Machine-learning estimates, not calculations

| compound | theory | remark | ideal work of separation (W_sep) [J/m2] |
|---|---|---|---|
| tetragonal TiAl₃ (001) grown on orthorhombic GeSe (001) | ML-estimated r2SCAN+rVV10 | this method failed a lab check: work of separation | 1.6 |
| trigonal Ag₂F (10-10) grown on orthorhombic CaB₂O₄ (001) | ML-estimated r2SCAN+rVV10 | this method failed a lab check: work of separation | 0.63 |
| bcc Ta (100) grown on tetragonal BiOF (001) | ML-estimated r2SCAN+rVV10 | this method failed a lab check: work of separation | 1.43 |
| antiperovskite Ti₃AlN (111) grown on hexagonal Zr (0001) | ML-estimated r2SCAN+rVV10 | - | 4.43 |